Surrogate-model predictions

P63/mmc PtSb(10-10) on P-3m1 Co2AlSi2(0001) by ML-r2SCAN+rVV10 → work of separation 1.5 J m-2
film of fluorite-type DyH$_{2}$(111) on orthorhombic YF$_{3}$(111) by ML-r2SCAN+rVV10 (remark: this method failed a lab check: work of separation) → work of separation 1.1 J m-2
I-4 Zr3Te(101) on Fm-3m Au(111) by ML-r2SCAN+rVV10 → work of separation 2.9 J m-2
film of cubic ScPt$_{3}$(110) on α-W(100) by ML-r2SCAN+rVV10 → work of separation 5.3 J m-2
P63/mmc Ti2GaN(0001) on P63/mmc LiO(11-20) by ML-r2SCAN+rVV10 (remark: this method failed a lab check: work of separation) → work of separation 8.6 J m-2
film of tetragonal HfSiS(001) on cubic BAs(110) by ML-r2SCAN+rVV10 (remark: this method failed a lab check: work of separation) → work of separation 0.3 J m-2
film of monoclinic CoGe(110) on monoclinic Ga$_{4}$GeO$_{8}$(001) by ML-r2SCAN+rVV10 (remark: this method failed a lab check: work of separation) → work of separation 1.5 J m-2
film of orthorhombic Ru$_{2}$Si(001) on hexagonal La(0001) by ML-r2SCAN+rVV10 → work of separation 3.5 J m-2
film of tetragonal ZrSiSe(001) on tetragonal Zr$_{2}$Ni(101) by ML-r2SCAN+rVV10 → work of separation 1.8 J m-2
film of trigonal AlPO$_{4}$(0001) on trigonal CaMg$_{2}$Bi$_{2}$(0001) by ML-r2SCAN+rVV10 → work of separation 1.6 J m-2
film of tetragonal Ti$_{4}$O$_{5}$(101) on cubic ScSe(100) by ML-r2SCAN+rVV10 → work of separation 1.8 J m-2
film of cubic SrHg(100) on tetragonal Ba$_{4}$Sb$_{2}$O(001) by ML-r2SCAN+rVV10 (remark: this method failed a lab check: work of separation) → work of separation 0.7 J m-2
film of hexagonal Nb$_{4}$AlC$_{3}$(0001) on cubic SrF$_{2}$(111) by ML-r2SCAN+rVV10 (remark: this method failed a lab check: work of separation) → work of separation 0.5 J m-2
film of rhombohedral Sr$_{2}$NI(10$\bar{1}$4) on cubic TiPtGe(110) by ML-r2SCAN+rVV10 → work of separation 1.6 J m-2
film of hexagonal Tc(0001) on hexagonal ZnS(0001)A by ML-r2SCAN+rVV10 (remark: this method failed a lab check: work of separation) → work of separation 1.9 J m-2
film of tetragonal Ba$_{2}$HfS$_{4}$(110) on rhombohedral TlErS$_{2}$(0001) by ML-r2SCAN+rVV10 → work of separation 0.2 J m-2
film of tetragonal TiH$_{2}$(112) on hcp Er(0001) by ML-r2SCAN+rVV10 → work of separation 2.6 J m-2
Fm-3m Co2MnGe(111) on P63/mmc Ti(0001) by ML-r2SCAN+rVV10 → work of separation 5.3 J m-2
Pm-3m VTc(110) on P42/mnm TiO2(110) by ML-r2SCAN+rVV10 (remark: this method failed a lab check: work of separation) → work of separation 2.2 J m-2
Pt(001) coating on OsO$_{2}$(101) by ML-r2SCAN+rVV10 (remark: this method has passed no lab check, and failed one on pairs that react) → work of separation 2.4 J m-2
film of B2 TiRe(100) on cubic ScAl$_{3}$(111) by ML-r2SCAN+rVV10 → work of separation 4.2 J m-2
film of tetragonal TaP(101) on fcc Rh(110) by ML-r2SCAN+rVV10 → work of separation 4.6 J m-2
film of fcc Cu(110) on pyrochlore Ca$_{2}$Nb$_{2}$O$_{7}$(110) by ML-r2SCAN+rVV10 (remark: this method failed a lab check: work of separation) → work of separation 0.9 J m-2
film of L12 NbIr$_{3}$(111) on tetragonal CoPt(001) by ML-r2SCAN+rVV10 → work of separation 4.9 J m-2
film of orthorhombic W$_{2}$C(111) on tetragonal Ta$_{4}$N$_{5}$(001) by ML-r2SCAN+rVV10 → work of separation 3.9 J m-2
film of delafossite PtCoO$_{2}$(11$\bar{2}$0) on cubic V$_{3}$Sb(100) by ML-r2SCAN+rVV10 → work of separation 4.2 J m-2
Pm-3m TbHg(110) on P2/c InTaO4(110) by ML-r2SCAN+rVV10 (remark: this method failed a lab check: work of separation) → work of separation 2.7 J m-2
film of tetragonal CoPt(001) on orthorhombic IrGe(011) by ML-r2SCAN+rVV10 → work of separation 3.4 J m-2
film of cubic ScAl₃(110) on rhombohedral BaSnF₆(11-20) by ML-r2SCAN+rVV10 (remark: this method failed a lab check: work of separation) → work of separation 1.3 J m-2
film of L12 VRh$_{3}$(100) on cubic LuRh$_{2}$(100) by ML-r2SCAN+rVV10 → work of separation 4.9 J m-2
film of rhombohedral Bi$_{2}$Se$_{3}$(0001) on trigonal BaMg$_{2}$Bi$_{2}$(0001) by ML-r2SCAN+rVV10 → work of separation 0.4 J m-2
film of orthorhombic SrNbO$_{3}$(010) on monoclinic Sr$_{2}$Ru$_{3}$O$_{10}$(10$\bar{1}$) by ML-r2SCAN+rVV10 → work of separation 4.1 J m-2